Learned estimates of DFT results for possibly hypothetical materials.

fluorite-type BaF₂(110) with a Sr(111) overlayer / ML-r2SCAN+rVV10 (remark: this method failed a lab check) / work of separation 0.53 J m⁻²
Al3Sc(111) on Sc2O3(110) (bixbyite structure) / ML-r2SCAN+rVV10 (remark: this method failed a lab check) / work of separation 1.14 J m⁻²
TiO₂(001) (brookite type) with a Mg(0001) overlayer / ML-r2SCAN+rVV10 (remark: this method failed a lab check) / work of separation 1.37 J m⁻²
TiN(001) on Mg-ended KMgF3(001) (cubic perovskite structure) / ML-r2SCAN+rVV10 (remark: this method failed a lab check) / work of separation 0.72 J m⁻²
rock salt-type SrO(001) with an AgMg(110) overlayer / ML-r2SCAN+rVV10 (remark: this method failed a lab check) / work of separation 0.76 J m⁻²
Ca(111) on Li3PO4(110) (lithiophosphate structure) / ML-r2SCAN+rVV10 (remark: this method failed a lab check) / work of separation 0.50 J m⁻²
Al-terminated 211 MAX-type Ti₂AlN(0001) with a Ru(0001) overlayer / ML-r2SCAN+rVV10 (remark: this method failed a lab check) / work of separation 4.78 J m⁻²
Re(0001) on BaF2(110) (fluorite structure) / ML-r2SCAN+rVV10 (remark: this method failed a lab check) / work of separation 0.49 J m⁻²
Ni(001) on TaC(001) (rock salt structure) / ML-r2SCAN+rVV10 (remark: this method failed a lab check) / work of separation 3.56 J m⁻²
Sn(100) on NaF(001) (rock salt structure) / ML-r2SCAN+rVV10 (remark: this method failed a lab check) / work of separation 0.25 J m⁻²
Sc(0001) on Sr-ended SrMoO3(001) (cubic perovskite structure) / ML-r2SCAN+rVV10 (remark: this method failed a lab check) / work of separation 1.84 J m⁻²
GeO₂(0001) (quartz type) with a Pb(001) overlayer / ML-r2SCAN+rVV10 (remark: this method failed a lab check) / work of separation 0.29 J m⁻²
Cu(001) on SiO2(100) (rutile structure) / ML-r2SCAN+rVV10 (remark: this method failed a lab check) / work of separation 0.40 J m⁻²
VSi-terminated A15-type V₃Si(001) with a CoAl(110) overlayer / ML-r2SCAN+rVV10 (remark: this method failed a lab check) / work of separation 4.11 J m⁻²
Ru(0001) on SrMoO4(001) (scheelite structure) / ML-r2SCAN+rVV10 (remark: this method failed a lab check) / work of separation 1.03 J m⁻²
Be(0001) on NiSi2(110) (fluorite structure) / ML-r2SCAN+rVV10 (remark: this method failed a lab check) / work of separation 2.40 J m⁻²
Mo-terminated CuAl2-type Mo₂B(001) with a Pd(111) overlayer / ML-r2SCAN+rVV10 (remark: this method failed a lab check) / work of separation 5.20 J m⁻²
rutile-type SnO₂(110) with a Sn(100) overlayer / ML-r2SCAN+rVV10 (remark: this method failed a lab check) / work of separation 1.21 J m⁻²
Ga₂O₃(100) (β-gallia type) with a Ca(111) overlayer / ML-r2SCAN+rVV10 (remark: this method failed a lab check) / work of separation 1.59 J m⁻²
rock salt-type KCl(001) with a CuPd(110) overlayer / ML-r2SCAN+rVV10 (remark: this method failed a lab check) / work of separation 0.52 J m⁻²
TiSi₂(001) (C49 type) with a Cu(111) overlayer / ML-r2SCAN+rVV10 (remark: this method failed a lab check) / work of separation 3.10 J m⁻²
fluorite-type CoSi₂(110) with a Pd(111) overlayer / ML-r2SCAN+rVV10 (remark: this method failed a lab check) / work of separation 4.32 J m⁻²
CrB-type NbB(010) with a V(110) overlayer / ML-r2SCAN+rVV10 (remark: this method failed a lab check) / work of separation 4.90 J m⁻²
olivine-type Mg₂SiO₄(100) with an Al₃Sc(111) overlayer / ML-r2SCAN+rVV10 (remark: this method failed a lab check) / work of separation 0.94 J m⁻²